The numbers that follow are not calculations or measurements: all are machine-learned estimates of what the specified method would give. Some random noise has been added.

The entry for Pt(001) on Pd2Si(11-21) with H impurities at 7.5e14 cm⁻² between them (remark: not checked against measurements) records the ML-predicted DFT (r2SCAN) relaxed work of separation as about 2.48 J/m2.
This section concerns the Cu(001)/4H-type SiC(11-20) interface after the addition of Al at 0.44 monolayer coverage (remark: not checked against measurements), whose relaxed separation work in ML-predicted DFT (r2SCAN) is 2.2 J/m2.
The short answer is that the ML-predicted r2SCAN+rVV10 relaxed work of separation for a film of Pt(111) on CaF2(111) with B at 9.0 atoms per nm² at the interface (remark: this method failed a lab check: a work of adhesion's change between two substrates) is 0.69 J/m2.
This section concerns Cu(111)/BaO-terminated BaZrO3(001) with a sheet density of 2.8e14 Cl atoms per cm² between film and substrate (remark: this method failed a lab check: a work of adhesion's change between two substrates), whose interfacial work of separation in ML-predicted r2SCAN+rVV10 is about 0.32 J/m2.
Going by ML-predicted r2SCAN+rVV10, the relaxed separation work (lower of the values for leaving the impurity on the film or on the substrate) for the NiAl(110)/rock salt-type TaN(110) interface with an amount of Cl equivalent to 1/4 ML (remark: this method has passed no lab check, and failed one on pairs that react) should be 0.50 J/m2.
ML-predicted r2SCAN+rVV10 predicts the relaxed film-substrate work of separation for Ta3N5(110) covered first with 1.3e15 Al atoms per square centimetre and then with Cu(001) (remark: this method failed its lab check) to be 1.5 J/m2.
Going by ML-predicted r2SCAN+rVV10, the relaxed separation work (lower of the values for leaving the impurity on the film or on the substrate) for Mg(0001) on B-terminated VB2(0001) with a sheet density of 4.0e14 H atoms per cm² where the two meet (remark: this method has passed no lab check, and failed one on pairs that react) should be 2.3 J/m2.
Question: For a layer of Ce(111) on a substrate of Sr-terminated SrHfO3(101) with a sheet density of 8.3e14 C atoms per cm² sandwiched between them (remark: this method failed a lab check: a work of adhesion's change between two substrates), what is the relaxed separation work in ML-predicted r2SCAN+rVV10? Answer: 1.3 J/m2.
In this work, the impurity-modified work of separation for an overlayer of Co(0001) on WSi2(001) with O at an areal density of 11.4 nm^-2 at the buried interface (remark: this method has passed no lab check, and failed one on pairs that react) at the ML-predicted r2SCAN+rVV10 level is about 1.5 J/m2.
When Sb(0001) on Pd2Si(11-21) with S impurities at 1.1e15 cm⁻² between them (remark: this method has passed no lab check, and failed one on pairs that react) is treated with ML-predicted r2SCAN+rVV10, the relaxed separation energy per unit area is 0.40 J/m2.
The ML-predicted DFT (r2SCAN) result for the relaxed work of separation (cost per unit area of detaching the film, with the impurity on the more favourable face) of CuPd(110) on Mo2N(001) with 6.9e14 atoms/cm² of Cl trapped beneath the film (remark: not checked against measurements) is about 0.2 J/m2.
